formula	space group	theory	result
Ce1 K2 Se3	#12	ML-r2SCAN	electronic permittivity by r2SCAN 5.5
Mg1 N1 O5 Sc1 Zr2	#1	ML-r2SCAN	electronic permittivity 4.8
Cd3 Ga6 Se8 Te4	#7	ML-r2SCAN and r2SCAN+rVV10	electronic permittivity 7.3
Mg5 O21 Sc3 W4	#9	ML-r2SCAN	electronic permittivity 4.8
SrNb4Fe2O14	P-3m1	ML-HSE06	electronic permittivity 3.7
Fe1 H4 I3 N1	#1	ML-HSE06	electronic permittivity 4.0
H1 Mo1 O7 Rb1 Se2	#11	ML-HSE06	electronic permittivity 3.2
Bi2 Ni1 O4	#74	ML-HSE06, on the structure from r2SCAN+U	electronic permittivity 5.8
Au2 Bi1 In1 Mo2 S8	#4	ML-r2SCAN	electronic permittivity by r2SCAN 9
FeAgSeF	P4/nmm	ML-HSE06	electronic permittivity 6.5
Ge1 Mg2 S4	#121	ML-r2SCAN	electronic permittivity 4.2
Cr3 F20 Ge3 Si1 Tl1	#224	ML-r2SCAN+U and HSE06	electronic permittivity 2.4
Cd1 K4 S7 Si2	#9	ML-HSE06	electronic permittivity 3.6
Na2W2S7	P-4m2	ML-HSE06	electronic permittivity 4.6
Ba1 O6 Ta2	#150	ML-HSE06, on the structure from r2SCAN+U	electronic permittivity 4.0
Ba1 O6 Si1 U1	#2	ML-r2SCAN	electronic permittivity by r2SCAN 3.4
Ca2ZrO4	P21/c	ML-r2SCAN	electronic permittivity by r2SCAN 3.9
NbPO4	Cmm2	ML-r2SCAN+U and HSE06	electronic permittivity 4.2
Ga4 O13 Y2 Zr2	#4	ML-HSE06	electronic permittivity 3.7
Se2 Zn1	#205	ML-r2SCAN	electronic permittivity 10
Au1 Cs1 Se3 Th1	#63	ML-r2SCAN+rVV10 and PBEsol+U	electronic permittivity 6.8
Ge1 Mg4 N4	#2	ML-r2SCAN	electronic permittivity by r2SCAN 4.9
Ge1 Na2 O4 Zn1	#7	ML-r2SCAN	electronic permittivity 2.9
Cl1 F1 O8 Sm2 Te1 W1	#12	ML-HSE06	electronic permittivity 3.3